MoO2Cl2 (Cc) / ML-r²SCAN+rVV10 and r²SCAN / polaron binding energy E_pol (electron) 118 meV
O15P2Sb3Sc5 (P-1) / ML-r2SCAN meta-GGA / polaron binding energy E_pol (electron) 251 meV
Be3STe2 (Cc) / ML-r²SCAN+rVV10 and r²SCAN / polaron binding energy E_pol (electron) 18 meV
F5LiSn (C2/c) / ML-r2SCAN meta-GGA / polaron binding energy E_pol (electron) 250 meV
Ba4S12Sn3Sr2 (P-1) / ML-r²SCAN+rVV10 and r²SCAN / polaron binding energy E_pol (electron) 63 meV
C18H18N4O6 (P1) / ML-r2SCAN meta-GGA / polaron binding energy E_pol (electron) 165 meV
Ho3PrS6 (P2_1/m) / ML-r2SCAN meta-GGA / polaron binding energy E_pol (electron) 59 meV
Pt2HfO6 (Pnnm) / ML-r2SCAN meta-GGA / polaron binding energy E_pol (electron) 62 meV
Ge3S5 (C2/c) / ML-r²SCAN+rVV10 and r²SCAN / polaron binding energy E_pol (electron) 45 meV
Al10Cd5O6S5Se9 (P1) / ML-r2SCAN meta-GGA / polaron binding energy E_pol (electron) 43 meV
Be2O8W3 (P6_3mc) / ML-r2SCAN meta-GGA / polaron binding energy E_pol (electron) 214 meV
Cd4BeO5 (I-4) / ML-r2SCAN meta-GGA / polaron binding energy E_pol (electron) 39 meV
As4CdIn2Si (I-42m) / ML-r²SCAN+rVV10 and r²SCAN / polaron binding energy E_pol (electron) 1 meV
Se3Sr (C2/m) / ML-r2SCAN meta-GGA / polaron binding energy E_pol (electron) 22 meV
Mg3STe2 (Cc) / ML-r²SCAN+rVV10 and r²SCAN / polaron binding energy E_pol (electron) 25 meV
Al2F2Na2O3 (C2/m) / ML-r2SCAN meta-GGA / polaron binding energy E_pol (electron) 204 meV